Estimates, from a fitted model

# ML-estimated band gap [electron volts]; ML-estimated total thermal conductivity [W/(m K)]
magnesium samarium oxide (Mg3Sm4O9): 5.3 2.84
Fe0.4Mn0.6SO4: 3.7 2.62
O0.06C0.94: 1.8 67
Rb2Hg3(SnO4)2: 2.7 1.42
Ge2Ga0.45Al0.55InTe5: 0.8 0.60
Na2Ta4S4O19: 4.1 2.15
BaLi2SiS4: 4.2 1.95
ErCd3Ga3S9: 3.0 1.42
Ca2Sb2Se3O2: 1.4 1.27
CuSnH2O4: 3.0 4.11
SrTaO2As: 0.9 2.74
gallium iron nitride (Ga0.6Fe0.4N): 1.5 19.4
RbZnP3O9: 7.1 1.63
trigonal CsTa3S2O12 (space group P-3m1): 3.9 2.29
orthorhombic P2S0.1Se2.9 (space group Pnma): 2.3 1.56
CsI0.2F0.8: 6.9 0.67
cerium copper oxide (CeCuO2): 2.5 4.56
potassium zinc nitride (KZnN): 1.3 6.7
Cu2.05Mn0.9506Zn0.0294Sn0.99Se4: 1.2 2.23
ZnPSe: 1.7 4.46
lithium erbium cadmium selenide (LiErCdSe3): 2.4 1.55
CdH8Br2O4: 4.7 1.26
thulium strontium niobium oxide (TmSr2NbO6): 3.9 2.48
iron cobalt selenide (Fe0.31Co0.69Se): 0.74 3.19